Estimates from a network trained on simulations for materials that may not exist (not first-principles results).

When rhombohedral lanthanum indium gallium selenide (La<sub>2</sub>InGa<sub>9</sub>Se<sub>26</sub>) [R-3] is calculated with ML-HSE06, the estimated bandgap is 1.86 eV. When tetragonal lithium magnesium aluminum sulfide (LiMg<sub>2</sub>AlS<sub>4</sub>) [I-42m] is calculated with ML-HSE06, the estimated bandgap is 4.65 eV.